# Neural-network predictions for materials that may not exist (not calculations)

DyHf₄S₆ [No. 63] by ML-r²SCAN => shear modulus 55 GPa
BaNiInO4 [R-3] by ML-r²SCAN => shear modulus 47.9 GPa